About these data: all values are estimated by a machine-learned model of the named method and are neither calculated nor measured. Some random noise has been added.

In this work, the energy of segregation (dopant at the optimal interface site minus dopant in the semiconductor) for CaSi on Ge(001) with one W atom in an interstitial position at the interface (remark: an idealized interface) at the ML-DFT (r2SCAN) level is about -2.1 eV.
When an interface between amorphous Ga$_{0.7}$La$_{0.3}$O$_{1.5}$ and Si(001) containing the Ta interstitial (remark: an idealized interface; a learned potential made the glass) is treated with ML-DFT (r2SCAN), the segregation energy per dopant atom is 0.14 eV.
For reference, the ML-hybrid DFT (HSE06) binding energy (neutral defects, positive if bound) for a complex of a Ni interstitial and a Ru interstitial in cassiterite (tin dioxide) is 0.0 eV.
ML-DFT (r2SCAN) puts the relaxed adhesion energy (work per area to split the interface, minimized over which surface keeps the impurity) for the V(110)/MgAl$_{2}$O$_{4}$(001) boundary decorated with O at an areal density of 11.5 nm^-2 (remark: not checked against measurements) at 0.4 J/m2.
Method: ML-hybrid DFT (HSE06); property: binding energy (neutral pair from neutral constituents, energy released on pairing); structure: the manganese-sulfur pair (MnSi–SSi) in Si (silicon); value: 2.4 eV.
The predicted binding energy E_b (neutral pair from neutral constituents, positive if bound) for a Sr atom occupying a Si lattice site next to a Mn atom occupying a Ge lattice site in zinc-blende SiGe (long-range-ordered alloy), using ML-hybrid DFT (HSE06), is 1.81 eV.
We consider a film of Au(001) on MgO(001) with a sheet density of 5.1e14 B atoms per cm² at the interface (remark: not checked against measurements), for which the ML-DFT (r2SCAN) relaxed adhesion energy (work per area to split the interface, minimized over which surface keeps the impurity) is 0.5 J/m2.
Note on substitutional S on the Si site at the buried interface of amorphous La$_{2}$O$_{3}$-covered Si(001) (remark: an idealized interface; a learned potential made the glass): dopant segregation energy with ML-DFT (r2SCAN) is -0.9 eV.
ML-r2SCAN+rVV10 | an interface holding B at a coverage of 1/2 ML between Al(001) and HfSi$_{2}$(111) (remark: this method has passed no lab check, and failed one on pairs that react) | work of separation | about 2.28 J/m2
The segregation energy per dopant atom that ML-DFT (r2SCAN) assigns to the Ti$_{3}$Pd$_{5}$/Si(110) heterointerface hosting interstitial Pt (remark: an idealized interface) is -2.04 eV.
